Surrogate-model predictions

Crystal & Method & Remark & Work of separation [J/m²] \\
\hline
tetragonal WSi2(101) grown on hexagonal YGa2(0001) & ML-r2SCAN+rVV10 & - & 3.01 \\
tetragonal Nb5Se4(100) grown on cubic KZnF3(110) & ML-r2SCAN+rVV10 & this method failed a lab check: work of separation & 0.44 \\
hexagonal AlB2(10-12) grown on cubic Ag(111) & ML-r2SCAN+rVV10 & - & 1.84 \\
tetragonal Nb4O5(101) grown on hexagonal CdS(10-10) & ML-r2SCAN+rVV10 & this method failed a lab check: work of separation & 1.55 \\
cubic AgBr(100) grown on tetragonal MgSiAs2(001) & ML-r2SCAN+rVV10 & - & 0.77 \\
hexagonal Ru(0001) grown on cubic RbI(100) & ML-r2SCAN+rVV10 & this method failed a lab check: work of separation & 0.6 \\
tetragonal CoPt(100) grown on hexagonal Zr5Al3C(0001) & ML-r2SCAN+rVV10 & - & 4.44 \\
Fm-3m TiN(100) on P213 RhSi(100) & ML-r2SCAN+rVV10 & - & 1.7 \\
orthorhombic ScSi(010) grown on hexagonal MgTe(10-10) & ML-r2SCAN+rVV10 & this method failed a lab check: work of separation & 0.93 \\
hexagonal YCu5(10-10) grown on rhombohedral Ti5Al2C3(0001) & ML-r2SCAN+rVV10 & - & 3.57 \\
hexagonal NbN(10-10) grown on hexagonal ZrB2(11-20) & ML-r2SCAN+rVV10 & - & 2.78 \\
cubic YSb(100) grown on cubic SrS(100) & ML-r2SCAN+rVV10 & this method failed a lab check: work of separation & 1.07 \\
I-4 Ni3P(110) on Fddd TiGe2(001) & ML-r2SCAN+rVV10 & - & 2.71 \\
tetragonal Pt2Si(100) grown on orthorhombic TiB(101) & ML-r2SCAN+rVV10 & - & 4.5 \\
orthorhombic BaPd(010) grown on rhombohedral RbTmS2(10-14) & ML-r2SCAN+rVV10 & this method failed a lab check: work of separation & 0.79 \\
rhombohedral MoS2(0001) grown on cubic AlSb(111)B & ML-r2SCAN+rVV10 & - & 0.27 \\
orthorhombic Pd3S(001) grown on tetragonal Y2BiO2(103) & ML-r2SCAN+rVV10 & - & 1.6 \\
cubic BaMoO3(110) grown on orthorhombic IrGe(001) & ML-r2SCAN+rVV10 & - & 1.11 \\
cubic LiTl(110) grown on orthorhombic WP2(010) & ML-r2SCAN+rVV10 & - & 1.3 \\
P6/mmm LaGa2(10-12) on I41/amd Sn(100) & ML-r2SCAN+rVV10 & - & 1.72 \\
Fm-3m ZrN(100) on P63/mmc Hf(10-11) & ML-r2SCAN+rVV10 & - & 3.2 \\
Nb(110) on Ta2O5(110) (B-type pentoxide type) & ML-r2SCAN+rVV10 & this method failed a lab check: a work of adhesion's change between two substrates & 2.03 \\
P63/mmc Tc(10-10) on R-3m KDyS2(10-14) & ML-r2SCAN+rVV10 & this method failed a lab check: work of separation & 1.62 \\
hexagonal Ti2InN(0001) grown on orthorhombic BaSi2O5(100) & ML-r2SCAN+rVV10 & this method failed a lab check: work of separation & 0.38 \\
rhombohedral RbLaO2(10-14) grown on cubic SrF2(110) & ML-r2SCAN+rVV10 & - & 0.87 \\
cubic RuAl(111) grown on rhombohedral ScCl3(0001) & ML-r2SCAN+rVV10 & this method failed a lab check: work of separation & 0.58 \\
cubic NdS(100) grown on cubic RbCaF3(100) & ML-r2SCAN+rVV10 & this method failed a lab check: work of separation & 0.69 \\
orthorhombic W2C(010) grown on cubic YMg(110) & ML-r2SCAN+rVV10 & - & 3.79 \\
cubic La(111) grown on hexagonal Li3P(0001) & ML-r2SCAN+rVV10 & this method failed a lab check: work of separation & 1.01 \\
orthorhombic PdSi(101) grown on cubic GaSb(100) & ML-r2SCAN+rVV10 & this method failed a lab check: work of separation & 1.35 \\
Fm-3m Pt(111) on Fm-3m LiI(100) & ML-r2SCAN+rVV10 & this method failed a lab check: work of separation & 0.89 \\
hexagonal Be(0001) grown on tetragonal W2B(101) & ML-r2SCAN+rVV10 & - & 4.56 \\